Task: estimate the ML-GW (G0W0@r²SCAN) result for tetragonal Ag2CdGeS4 (#82).
Answer: estimated E_gap 1.88 eV

Q: What does ML-HSE06 give for hydrogen at the oxygen position in orthorhombic CaTeO4 (calcium tellurate) (#63) (remark: further charges may be stable)?
A: The trap level E_t − E_v (0/-1) is 2.80 eV.

Task: estimate the ML-r²SCAN+rVV10 result for Cu(001) on YF3(111) (β-YF3 structure) (remark: this method failed a lab check).
Answer: interfacial cleavage energy 0.60 J/m^2

Q: What does ML-r2SCAN give for cubic Sc-Ni-In compound ScNi4In (#216)?
A: The estimated E_gap is 0.00 eV.